Read every value below as a machine-learned estimate of what the stated method would give, not as a calculation or measurement. Some random noise has been added.

For the nearest-neighbour configuration of interstitial Pt and Se at a site normally held by As in zinc-blende GaAs, the binding energy (cost of moving the two defects far apart, all species neutral) at the ML-HSE06 level of theory is about 0.4 eV.
The ML-HSE06 result for the neutral-pair binding energy (positive when the pair is more stable than its separate neutral parts) of Ge substituting for Cu as a nearest neighbour of an interstitial vanadium atom in Cu2O (Pn-3m) is 0.57 eV.
Result for a defect pair in bixbyite Y2O3 with the Ag interstitial next to interstitial Pd, ML-HSE06 level, neutral binding energy (referenced to the two isolated neutral defects, positive if pairing is favoured): about 1.3 eV.
With ML-HSE06, the binding energy (neutral pair relative to its separate neutral parts, positive if bound) for the Sc_Ga substitutional defect as a nearest neighbour of P on the As sublattice in In0.5Ga0.5As, with In and Ga in alternate (001) planes (the real alloy is mostly random) is 0.8 eV.
What does ML-HSE06 give for the neutral binding energy (referenced to the two isolated neutral defects, positive if pairing is favoured) of N on the O sublattice and a single Mn interstitial side by side in GeO2 (P42/mnm)? 3.13 eV.
The entry for the first-neighbour pair formed by Ta substituting for Ti and the Br-on-O substitution in anatase TiO2 records the ML-HSE06 neutral-state binding energy as about 0.5 eV.
The entry for an extra Sc atom on the monolayer adjacent to a single Ti adatom in monolayer MoS2 (remark: all defects neutral) records the ML-HSE06 pairwise binding energy as about 1.57 eV.
Modelling a pair of adjacent defects in La2O3 comprising substitutional Br on the O site and N on the O sublattice (remark: all defects neutral) with ML-HSE06, one finds that the binding energy is 3.5 eV.
The entry for substitutional Co on the Zn site next to one Ru atom in an interstitial position in ZnS records the ML-HSE06 neutral-pair binding energy as 1.9 eV.
